Surrogate-model predictions

ML-estimated r²SCAN+rVV10 run on cubic GaP(110) with a monoclinic Ni3Sn4(100) overlayer (remark: this method failed a lab check: work of separation) finished: work of interfacial separation = 2.06 J m-2